Learned estimates of DFT results for real and hypothetical materials (not first-principles results)

ScInSnF6 (space group P3m1) / ML-HSE / estimated band gap Eg: 4.15 eV
CrMn₂I₄Br₂ (space group C2/m) / ML-HSE / estimated band gap Eg: 2.22 eV
Al₂MgAu₇ (space group I4/mmm) / ML-HSE / estimated band gap Eg: 0.00 eV
KYHf3CN4 (space group R3m) / ML-HSE / estimated band gap Eg: 1.05 eV
CdSeO4 (space group P3121) / ML-HSE / estimated band gap Eg: 4.28 eV
V₂S₅ (space group C2/c) / ML-GW (G0W0 from r2SCAN) / estimated band gap Eg: 0.46 eV
Mg₂GeSiN₄ (space group I-42m) / ML-HSE / estimated band gap Eg: 3.83 eV
KCu7W8O32 (space group C2) / ML-HSE / estimated band gap Eg: 1.81 eV
K3VO2S2 (space group Fmm2) / ML-HSE / estimated band gap Eg: 3.36 eV
Mn₂Si₅Ru₃ (space group P-3m1) / ML-HSE / estimated band gap Eg: 0.00 eV
LiBiO₄H₂ (space group C2/m) / ML-HSE / estimated band gap Eg: 2.77 eV
Ca3Ga4(PO4)6 (space group P-1) / ML-HSE / estimated band gap Eg: 6.66 eV
ReS₁₁F₂₄ (space group P1) / ML-HSE / estimated band gap Eg: 2.32 eV
Ag₁₀Na₂K₃P₅Se₂₀ (space group Pnma) / ML-DD-RSH-CAM with spin-orbit coupling / estimated band gap Eg: 2.30 eV
Ho₂Te₅O₁₃ (space group P-1) / ML-HSE (remark: 4f levels left out) / estimated band gap Eg: 4.20 eV
PtNi₃TiHf₂As₄ (space group Pm) / ML-HSE / estimated band gap Eg: 0.00 eV